Neural-network predictions for materials that may not exist.

Q: What does ML-r2SCAN and HSE06 give for In5As3Se3 [Pmm2]?
A: The optical dielectric constant is 8.

Task: estimate the ML-DFT-HSE06 result for ZnPbCl4 [Pbcn, #60].
Answer: optical dielectric constant 3.6

Q: What does ML-DFT-r2SCAN give for InCrZnMgSe5 [P21, #4]?
A: The electronic dielectric permittivity ε_el (r2SCAN meta-GGA) is 7.5.

Task: estimate the ML-DFT-r2SCAN result for AlAgTe2 [P1, #1].
Answer: electronic dielectric permittivity ε_el (r2SCAN meta-GGA) 7.8

Task: estimate the ML-DFT-r2SCAN result for RbAlH4 [Pnma].
Answer: optical dielectric constant 2.5

Task: estimate the ML-DFT-HSE06 result for BaMnO2 [I-42d].
Answer: optical dielectric constant 4.0

Task: estimate the ML-DFT-HSE06 result for RbAmO5C [P63/mmc, #194].
Answer: optical dielectric constant 2.9

Q: What does ML-HSE06, on the structure from r2SCAN+U give for MnNaRb2Cl6 [P4/nmm, #129]?
A: The optical dielectric constant is 3.0.

Q: What does ML-DFT-r2SCAN give for K5TlCO3Se3 [P-1, #2]?
A: The electronic dielectric permittivity ε_el (r2SCAN meta-GGA) is 3.6.

Q: What does ML-DFT-HSE06 give for HgCuNa2F8 [P-1, #2]?
A: The optical dielectric constant is 2.6.

Task: estimate the ML-r2SCAN and r2SCAN+rVV10 result for NdTlP2S7 [P-6m2, #187].
Answer: optical dielectric constant 5.2

Task: estimate the ML-DFT-r2SCAN result for Rb2SrTl2Si4SnSe12 [P-3].
Answer: electronic dielectric permittivity ε_el (r2SCAN meta-GGA) 5.8